Q: What does ML-r2SCAN give for TmBiPo$_3$ (R3m)?
A: The electronic permittivity by r2SCAN is 18.5.

Q: What does ML-r²SCAN+rVV10 give for P-6m2 NbN(10-10) on Pbcn Mo2C(010) (remark: this method failed a lab check)?
A: The work of separation is 3.59 J/m².

Task: estimate the ML-r2SCAN result for Sn(CN$_2$)$_2$(1 1 1) surface (Pbcn) (from the bulk band edges).
Answer: ionization energy 6.69 eV

Task: estimate the ML-r2SCAN result for La$_2$(HSO$_3$)$_3$·H$_2$O(1 0 0) surface (C2/c).
Answer: surface energy 0.29 J/m2